Estimated by a model fitted to DFT

ZnTe [F-43m], P migration by the interstitial mechanism, zinc-blende, charge +1; surrogate r2SCAN meta-GGA; migration barrier: 0.56 eV
zinc-blende cadmium telluride, Ta diffusing interstitially, charge state +1; ML-predicted r2SCAN meta-GGA; migration barrier: 1.09 eV
θ-alumina, Ni diffusing interstitially, charge state +1; estimated HSE06 hybrid DFT; migration barrier: 0.14 eV
WSe2 [P63/mmc], Si migration by the interstitial mechanism, bulk 2H, charge 0; ML-HSE06 hybrid DFT; migration barrier: 1.01 eV
diamond-cubic silicon, F–vacancy pair moving on the Si sublattice, charge state -1; surrogate r2SCAN meta-GGA; migration barrier: 1.94 eV
zinc-blende gallium arsenide, O–vacancy pair moving on the As sublattice, charge state 0; ML-predicted r2SCAN meta-GGA; migration barrier: 2.51 eV
ordered ferroelectric HZO, Si diffusing interstitially, charge state 0; ML-r2SCAN meta-GGA; migration barrier: 1.28 eV
bixbyite indium oxide, Te diffusing interstitially, charge state 0; ML-HSE06 hybrid DFT; migration barrier: 1.3 eV